Note: every value here is a machine-learned estimate of the named method's result; none was calculated or measured. Some random noise has been added.

Method: ML-estimated HSE06 hybrid DFT; property: binding energy Eb (positive = bound) for neutral defects; structure: Y at a substitutional site complexed with S at a substitutional site in Ge; value: 2.7 eV.
Property: binding energy (positive if they attract) (between neutral defects); system: the sodium-nickel pair (NaSn–NiSn) in rutile stannic oxide (P4$_{2}$/mnm, No. 136); ML-estimated HSE06 hybrid DFT value: 0.58 eV.
As for the Be_Si substitutional defect at an interface site in the a-In0.8Nb0.2O1.7/Si(001) stack (remark: an idealized interface; a learned potential made the glass), the segregation energy (dopant energy at the best interface site minus that inside the semiconductor) with ML-estimated r2SCAN meta-GGA comes out at -1.5 eV.
What does ML-estimated HSE06 hybrid DFT give for the E_bind for neutral pair from neutral constituents (energy released on pairing) of a defect pair of a substitutional Ge impurity at the Al site and a Hf interstitial (Ge_Al–Hfᵢ) in AlAs (aluminium arsenide)? 0.6 eV.
Property: Eb (isolated defects minus complex) for neutral pair from neutral constituents; system: the W interstitial adjacent to Se on the O site in alpha-Al₂O₃; ML-estimated HSE06 hybrid DFT value: about -0.21 eV.
The short answer is that the ML-estimated r2SCAN meta-GGA segregation energy per atom (most stable interface position minus a position inside the semiconductor) for interstitial Al at an interface site in the Tl (hcp)/Si(001) stack (remark: an idealized interface) is -1.8 eV.
The predicted relaxed separation work (lower of the values for leaving the impurity on the film or on the substrate) for NiSi(011) covered first with 0.27 ML of Cl and then with In(101) (remark: this method has passed no lab check, and failed one on pairs that react), using ML-estimated r2SCAN+rVV10, is about 1.3 J m-2.
The minimum segregation energy (interface minus semiconductor interior, at the most favourable site) obtained with ML-estimated r2SCAN meta-GGA for the Ti interstitial at the interface between a-Ta0.7La0.3O2.2 and Si(001) (remark: an idealized interface; a learned potential made the glass) is -1.17 eV.
The relaxed work of separation that ML-estimated r2SCAN+rVV10 assigns to a layer of V(110) on a substrate of V-terminated SrVO3(001) with F at a dose of 5.1e14 cm^-2 sandwiched between them (remark: this method has passed no lab check, and failed one on pairs that react) is 1.4 J m-2.
Going by ML-estimated HSE06 hybrid DFT, the association energy (positive means attraction) for neutral defects for the palladium–silver complex (Pdᵢ–Ag_{Si}) in diamond cubic silicon should be 1.7 eV.
With ML-estimated HSE06 hybrid DFT, the binding energy for neutral defects (isolated defects minus complex) for a sulfur substitutional on germanium neighboring a tantalum interstitial in zinc-blende SiGe (ordered alloy) is 1.5 eV.
Using ML-estimated r2SCAN meta-GGA, we find that the work of separation (relaxed separated slabs minus the joined interface, per unit area, with the impurity on its preferred side) for the Cr(110)/Y2SiO5(001) junction incorporating Cl at a coverage of 0.46 ML (remark: not checked against measurements) is 0.4 J m-2.
Q: What is the ML-estimated r2SCAN meta-GGA best-site segregation energy for Sn on the Si sublattice at an interface site in the NbNi3 (relaxed from COD 1522733)/Si(001) stack (remark: an idealized interface)? A: -0.2 eV.
